# Neural-network predictions

Calculations on amorphous Bi40Ta34Fe26 oxide with ML-r2SCAN+rVV10 (remark: a learned potential made the glass) yield a density of 7.82 g/cm³.

Calculations on amorphous Ge23As7Se70 with ML-r2SCAN+rVV10 (remark: a learned potential made the glass) yield a density of 4.15 g/cm³.

With ML-r2SCAN+rVV10, we obtain for amorphous Zr54Y27Hf19 oxide (remark: a learned potential made the glass) a density of 6.21 g/cm³.

Calculations on amorphous Te-As-Ga-In (19 at.% As, 17 at.% Ga and 5 at.% In, balance Te) with ML-r2SCAN+rVV10 (remark: a learned potential made the glass) yield a density of 5.39 g/cm³.

With ML-r2SCAN+rVV10, we obtain for amorphous WON (28.5 at.% W, 43.6 at.% O and 27.9 at.% N) (remark: a learned potential made the glass) a density of 7.66 g/cm³.

Calculations on amorphous MgSiON (26.2 at.% Mg, 21.4 at.% Si, 18.8 at.% O and 33.5 at.% N) with ML-r2SCAN+rVV10 (remark: a learned potential made the glass) yield a density of 2.91 g/cm³.

Calculations on amorphous Fe-Zr-B (29 at.% Zr and 9 at.% B, balance Fe) with ML-DFT (r2SCAN) (remark: a learned potential made the glass) yield a density of 7.14 g/cm³.

With ML-r2SCAN+rVV10, we obtain for amorphous S-Sb-As-Se (29 at.% Sb, 19 at.% As and 11 at.% Se, balance S) (remark: a learned potential made the glass) a density of 4.24 g/cm³.

Calculations on amorphous GaSiON (19 at.% Ga, 18.2 at.% Si, 58.4 at.% O and 4.4 at.% N) with ML-r2SCAN+rVV10 (remark: a learned potential made the glass) yield a density of 3.54 g/cm³.

With ML-r2SCAN+rVV10, we obtain for amorphous silicon barium hafnium oxide (Ba/(Si+Ba+Hf) = 0.43, Hf/(Si+Ba+Hf) = 0.14) (remark: a learned potential made the glass) a density of 4.82 g/cm³.

With ML-r2SCAN+rVV10, we obtain for amorphous B50Ti50 oxide (remark: a learned potential made the glass) a density of 2.99 g/cm³.

With ML-DFT (r2SCAN), we obtain for amorphous Nb-Ti-B (32 at.% Ti and 18 at.% B, balance Nb) (remark: a learned potential made the glass) a density of 6.65 g/cm³.